Surrogate-model predictions

| crystal | space group | case | theory | remark | (+1/0) charge transition level above the VBM [eV] |
|---|---|---|---|---|---|
| beta-Ga2O3 | C2/m | N on O's site next to interstitial O | estimated hybrid DFT (HSE06) | shallow levels aren't counted | 2.22 |